* barium hexafluorophosphate (Ba(PF6)2) (P-4m2, No. 115): ML-hybrid DFT (HSE06) normal-incidence reflectance below the band gap 0.024
* NaZn(NTe3)(TeH) (Pc): ML-DFT (r2SCAN) normal-incidence reflectance below the band gap 0.23
* diantimony pentoxide (Sb2O5) (C2/c, No. 15): ML-hybrid DFT (HSE06) normal-incidence reflectance below the band gap 0.12
* ordered MgSnAs0.5P1.5 (C2, No. 5): ML-hybrid DFT (HSE06) normal-incidence reflectance below the band gap 0.23
* KLaSe2 (R-3m, No. 166): ML-hybrid DFT (HSE06) normal-incidence reflectance below the band gap 0.14
* NiMgF4 (Cmmm): ML-r²SCAN+U and HSE06 normal-incidence reflectance below the band gap 0.035
* ordered Mg0.5Zn0.5Se (Cm, No. 8): ML-hybrid DFT (HSE06) normal-incidence reflectance below the band gap 0.15
* UNi3O7 (R-3, No. 148): ML-r²SCAN+U normal-incidence reflectance below the band gap 0.25